Estimates from a network trained on simulations (not simulated directly):

crystal; symmetry; system; functional; IP [eV]
La2ZnVO6(011) slab; P21/c, monoclinic; from the bulk band edges; ML-HSE06; 4.8
Mg3TeSe2(010) slab; Fdd2, orthorhombic; from the bulk band edges; ML-r²SCAN+rVV10; 6.3
Ba2Ti3O8(10-17) slab; R3, rhombohedral; from the bulk band edges; ML-r2SCAN; 5.9
TlZn(SO4)Cl; P21/c; (11-1) surface, from the bulk band edges; ML-HSE06; 8.0
Mn2CrPoGeO9(110) slab; P42nm, tetragonal; from the bulk band edges; ML-HSE06; 7.0
Hg2Mg2CaTe5(010) slab; P-1, triclinic; from the bulk band edges; ML-HSE06; 5.7
BaIn2As2; P21/c; (100) surface, from the bulk band edges; ML-HSE06; 3.9
Li2Cr2GeS6; C2/m; (001) surface, from the bulk band edges; ML-r2SCAN; 4.4